# Approximate values from a learned model for real and hypothetical materials

* CaAg$_3$Zn (I4mm, #107): ML-r2SCAN daylight through a 10 nm film 40 %
* La$_5$Sb$_{10}$Ir$_6$Pb$_3$F$_3$ (I4/mcm, #140): ML-r2SCAN spin polarisation at Fermi level 12 %